Na₂PdPtIn intermetallic (space group Imm2) / ML-r2SCAN+rVV10 / bulk modulus 62 GPa
CuMg₂NiSbSn (space group R3m) / ML-r2SCAN meta-GGA / bulk modulus 83 GPa
cadmium mercury palladium fluoride (CdHg₂PdF₁₄) (space group Imma) / ML-r2SCAN+U / bulk modulus 22.2 GPa
yttrium tantalum molybdenum carbide (YTa₂Mo₂C) (space group C2/m) / ML-r2SCAN meta-GGA / bulk modulus 178 GPa